Estimated by a model fitted to DFT

Li(100) on LuMg(100) by estimated r2SCAN+rVV10 => work of separation 1.45 J/m²
P42/mnm IrO2(110) on Fm-3m Co2MnGa(100) by estimated r2SCAN+rVV10 => work of separation 3.98 J/m²
ZrGe2(010) on BeTe(110) by estimated r2SCAN+rVV10 (remark: this method failed a lab check: work of separation) => work of separation 1.15 J/m²
NbRu(111) on ScPtSb(110) by estimated r2SCAN+rVV10 (remark: this method failed a lab check: work of separation) => work of separation 3.21 J/m²